Machine-learning estimates, not calculations

{"formula": "ZrNi3(0001) on MoSe2(0001)", "xc": "ML-r2SCAN+rVV10", "remark": "this method failed a lab check: work of separation", "interface separation energy [J/m^2]": 1.12}
{"formula": "Cd(10-11) on c-BN(110)", "xc": "ML-r2SCAN+rVV10", "remark": "this method failed a lab check: work of separation", "interface separation energy [J/m^2]": 0.55}
{"formula": "WC(10-10) on orthorhombic BaTiO3(100)", "xc": "ML-r2SCAN+rVV10", "remark": "this method failed a lab check: work of separation", "interface separation energy [J/m^2]": 1.43}
{"formula": "TaRu(101) on Na2PtO2(010)", "xc": "ML-r2SCAN+rVV10", "remark": "this method failed a lab check: work of separation", "interface separation energy [J/m^2]": 3.45}
{"formula": "TbAs(100) on TmAu(100)", "xc": "ML-r2SCAN+rVV10", "interface separation energy [J/m^2]": 2.12}
{"formula": "Pm-3m CoGa(110) on F-43m GaAs(111)A", "xc": "ML-r2SCAN+rVV10", "remark": "this method failed a lab check: work of separation", "interface separation energy [J/m^2]": 1.33}
{"formula": "Fd-3m YPt2(111) on P63/mmc SrIn2P2(0001)", "xc": "ML-r2SCAN+rVV10", "remark": "this method failed a lab check: work of separation", "interface separation energy [J/m^2]": 2.51}
{"formula": "BaH2(001) on Mg3Sb2(0001)", "xc": "ML-r2SCAN+rVV10", "interface separation energy [J/m^2]": 1.04}
{"formula": "Fm-3m HfN(100) on P212121 Rb2S5(001)", "xc": "ML-r2SCAN+rVV10", "remark": "this method failed a lab check: work of separation", "interface separation energy [J/m^2]": 2.17}
{"formula": "Ni(100) on Zr2Si(001)", "xc": "ML-r2SCAN+rVV10", "interface separation energy [J/m^2]": 4.47}
{"formula": "Fddd TiSi2(010) on P-3m1 TiSe2(0001)", "xc": "ML-r2SCAN+rVV10", "interface separation energy [J/m^2]": 0.78}
{"formula": "Co(0001) deposited on TiSi-terminated Mn5Si3-structured Ti5Si3(0001)", "xc": "ML-r2SCAN+rVV10", "remark": "this method has passed no lab check, and failed one on pairs that react", "work of interfacial separation per unit area [J/m^2]": 4.11}
{"formula": "I4/m Zr5Te4(110) on Fm-3m ZrC(100)", "xc": "ML-r2SCAN+rVV10", "interface separation energy [J/m^2]": 1.21}
{"formula": "TaAs2(20-1) on NbRu(101)", "xc": "ML-r2SCAN+rVV10", "interface separation energy [J/m^2]": 3.34}
{"formula": "Sn(100) deposited on Ta-terminated TaN(10−11) (tungsten carbide type)", "xc": "ML-r2SCAN+rVV10", "remark": "this method has passed no lab check, and failed one on pairs that react", "work of interfacial separation per unit area [J/m^2]": 2.99}
{"formula": "Ti(0001) on Re(0001)", "xc": "ML-r2SCAN+rVV10", "interface separation energy [J/m^2]": 5.58}
{"formula": "Pd(111) deposited on Ru-terminated caesium chloride-structured RuSi(111)", "xc": "ML-r2SCAN+rVV10", "remark": "this method has passed no lab check, and failed one on pairs that react", "work of interfacial separation per unit area [J/m^2]": 3.61}
{"formula": "VB(001) on BaTe2(101)", "xc": "ML-r2SCAN+rVV10", "remark": "this method failed a lab check: work of separation", "interface separation energy [J/m^2]": 1.95}
{"formula": "Ti2GaN(0001) on Ba5Ta4O15(0001)", "xc": "ML-r2SCAN+rVV10", "remark": "this method failed a lab check: work of separation", "interface separation energy [J/m^2]": 0.6}
{"formula": "Bi2Ir2O7(100) on KF(100)", "xc": "ML-r2SCAN+rVV10", "remark": "this method failed a lab check: work of separation", "interface separation energy [J/m^2]": 0.3}
{"formula": "Hf(0001) deposited on Si3N4(0001) (β-silicon nitride type)", "xc": "ML-r2SCAN+rVV10", "remark": "this method failed its lab check", "work of interfacial separation per unit area [J/m^2]": 3.56}
{"formula": "β-W(111) on VTc(111)", "xc": "ML-r2SCAN+rVV10", "interface separation energy [J/m^2]": 6.93}
{"formula": "BiO2(100) on SnWO4(010)", "xc": "ML-r2SCAN+rVV10", "interface separation energy [J/m^2]": 2.14}
{"formula": "Fd-3m Bi2Ru2O7(110) on Fm-3m Cs2TeCl6(110)", "xc": "ML-r2SCAN+rVV10", "remark": "this method failed a lab check: work of separation", "interface separation energy [J/m^2]": 0.57}